Estimated by a model fitted to DFT

[ML-r2SCAN+rVV10] Pnma Co2Si(001) on P42/mnm MgF2(101) (remark: this method failed a lab check: work of separation): ideal work of separation (W_sep) = 0.71 J/m2
[ML-r2SCAN+rVV10] Pm-3m ScPt3(111) on P63/mmc Tc(0001): ideal work of separation (W_sep) = 5.01 J/m2
[ML-r2SCAN+rVV10] cubic ScSe(100) on a matlockite-type PbBrF(001) substrate (remark: this method failed a lab check: work of separation): ideal work of separation (W_sep) = 0.32 J/m2
[ML-r2SCAN+rVV10] CuZn(110)/V2C(111) (remark: this method has passed no lab check, and failed one on pairs that react): separation work = 3.07 J/m2
[ML-r2SCAN+rVV10] zinc-blende AlSb(100) on a cubic BaZrO3(100) substrate: ideal work of separation (W_sep) = 1.64 J/m2
[ML-r2SCAN+rVV10] cubic TaN(100) on a cubic DyH2(110) substrate: ideal work of separation (W_sep) = 1.83 J/m2
[ML-r2SCAN+rVV10] cubic LaPt2(111) on a hexagonal Ti2GaC(0001) substrate: ideal work of separation (W_sep) = 3.48 J/m2
[ML-r2SCAN+rVV10] cubic PtSn2(111) on a tetragonal Mo2B(101) substrate: ideal work of separation (W_sep) = 2.47 J/m2
[ML-r2SCAN+rVV10] P63/mmc Hf(10-11) on P6/mmm YCo5(10-10): ideal work of separation (W_sep) = 5.01 J/m2
[ML-r2SCAN+rVV10] fcc Pt(111) on a tetragonal Na2HgO2(110) substrate (remark: this method failed a lab check: work of separation): ideal work of separation (W_sep) = 1.28 J/m2
[ML-r2SCAN+rVV10] P4/mbm YB4(100) on Pm-3m NdCd(110): ideal work of separation (W_sep) = 2.52 J/m2
[ML-r2SCAN+rVV10] bcc Na(110) on a cubic BaF2(110) substrate (remark: this method failed a lab check: work of separation): ideal work of separation (W_sep) = 0.34 J/m2